Predictions of a model fitted to DFT for possibly hypothetical materials.

Q: What does ML-r²SCAN+rVV10 with HSE06 band edges give for 1L GaSe on a PdTe2 electrode (remark: this method failed a lab check)?
A: The electron barrier is 1.3 eV.

Q: What does ML-r2SCAN give for Pr2Mo2C3 [C2/m]?
A: The shear modulus is 79 GPa.

Q: What does ML-r2SCAN give for BaSnF6 [P312]?
A: The hole mass is 14 m_e.

Q: What does ML-r²SCAN+rVV10 give for rhombohedral NiBr2 (0001) covered by orthorhombic Ge2ON2 (110) (remark: this method failed a lab check)?
A: The work of separation is 0.2 J/m².

Task: estimate the ML-r2SCAN result for a-TaBaHfOx (Ta:Ba:Hf = 68:22:10) (remark: a learned potential made the glass).
Answer: static dielectric constant 17

Task: estimate the ML-r2SCAN result for Ir3Tc on a-SiO2 (remark: a learned potential made the glass).
Answer: unrelaxed work of separation 0.8 J/m²

Q: What does ML-r²SCAN+rVV10 give for tetragonal Sn (110) covered by cubic PaIr3 (100) (remark: this method failed a lab check)?
A: The work of separation is 3.9 J/m².

Task: estimate the ML-HSE06 result for KSr2RuO5 [Immm].
Answer: estimated band gap 2.6 eV

Q: What does ML-r2SCAN give for La3AgO5 [I4_132]?
A: The shear modulus is 28 GPa.

Q: What does ML-r²SCAN with HSE06's shift give for a-Sb–Te–Se (32 at.% Sb, 12 at.% Te and 56 at.% Se) (remark: a learned potential made the glass; this method failed a lab check)?
A: The estimated Tauc gap is 1.1 eV.

Q: What does ML-r²SCAN and HSE06 give for Nd8MgCu3O16 [I4/mmm]?
A: The electronic permittivity is 4.5.

Q: What does ML-HSE06 give for MgRuWAuF12 [P2_1]?
A: The electronic permittivity is 2.6.

Q: What does ML-r2SCAN give for NaCuC2 [P4/mmm] (at a temperature of 300 K)?
A: The isotopically pure lattice thermal conductivity is 11 W/(m K).

Task: estimate the ML-r²SCAN+rVV10 result for SrPr2Sc2O7 [Cmc2_1].
Answer: mean electron mass 1.1 m_e

Q: What does ML-r²SCAN+rVV10 with HSE06 band edges give for a cubic YZn (110)/trigonal Ba5Nb4O15 (0001) stack (remark: this method failed a lab check)?
A: The electron barrier is 0.4 eV.

Task: estimate the ML-r²SCAN+rVV10 result for Zn2ScGa3Se8 [P-4].
Answer: shear modulus 21 GPa

Q: What does ML-HSE06 give for MgRh5Ni2 [Cmcm]?
A: The estimated band gap is 0.0 eV.

Task: estimate the ML-r2SCAN result for Mg15Ti48GeN16 [Fmm2].
Answer: estimated band gap 0.0 eV

Q: What does ML-HSEsol give for BaMg11Zn12Se24 [Pm]?
A: The estimated band gap is 2.8 eV.

Task: estimate the ML-HSE06 + SOC result for InP/In0.5Al0.4375Ga0.0625As0.875Sb0.125 on In0.875Al0.125As(001) (remark: this method failed a lab check).
Answer: electron barrier from the first layer into the second 0.1 eV

Task: estimate the ML-r2SCAN result for Zn3InSi6W3N17 [Pc].
Answer: shear modulus 92 GPa

Q: What does ML-HSE06 + SOC give for the InP/Zn0.4375Cd0.0625Mg0.5Se heterojunction (substrate: InP(001)) (remark: this method failed a lab check)?
A: The hole barrier from the first layer into the second is 0.8 eV.

Q: What does an ML model of the study of adsorption in HSE06 (starting from r²SCAN's structures) give for the (010) facet of Y5Zr4N10 [C2/m]?
A: The adsorption energy of N by HSE06 is 0.2 eV.

Q: What does ML-r2SCAN give for LuW on a-ZrO2 (remark: a learned potential made the glass; this method failed a lab check)?
A: The effective work function is 3.6 eV.

Q: What does ML-r²SCAN+rVV10 give for SnB2Te3S6 [Pmc2_1]?
A: The hole mass is 0.8 m_e.

Task: estimate the ML-r2SCAN result for amorphous SiO2/HfO2 with a mixed-oxide dipole layer (75% Nb, 25% Ac) (remark: a learned potential made the glass; this method failed a lab check; the HfO2 is largely crystalline).
Answer: threshold shift -0.29 V

Q: What does ML-r2SCAN give for Be2V2O7 [C2/c] (at a temperature of 300 K)?
A: The isotopically pure lattice thermal conductivity is 7 W/(m K).

Task: estimate the ML-r2SCAN result for Si26BC24N [Pm].
Answer: estimated band gap 1.3 eV

Task: estimate the ML-r²SCAN+rVV10 with HSE06 band edges result for a film of Ni (111) on antifluorite-type Na2O (111).
Answer: electron barrier 2.5 eV

Q: What does ML-r2SCAN give for CaCdMnO4 [Pnma]?
A: The mean lattice thermal conductivity with one isotope of each element at 300 K by the Boltzmann equation in r2SCAN is 5 W/(m K).

Q: What does ML-r2SCAN give for Sr18PrSc6In5Pt3 [Immm]?
A: The energy of formation is -0.4 eV/atom.

Task: estimate the ML-r²SCAN with HSE06 band edges result for an As monovacancy (V(As)) in Ca3(BS3)As [P6_3/mmc] (in the growth environment that most promotes this defect) (remark: further charges may be stable).
Answer: formation energy with Fermi level in mid gap 2.2 eV